A fitted model's guesses for known or invented materials (not simulated directly)

compound, functional, remark, formation energy [eV per atom]
amorphous Cu41Si29Zr16Al14 oxide, ML-r2SCAN+rVV10, a learned potential made the glass, -2.59